At the ML-r²SCAN+rVV10 with HSE06 band edges level, fluorite CaF2(110)/α-CdP2(110), lattice match 3 shows a valence band offset ΔEv (positive if lower in CdP2) of -5.1 eV. At the ML-r²SCAN+rVV10 level, Ga2O5Zr (P1) shows a CBM effective mass of 0.4 m_e.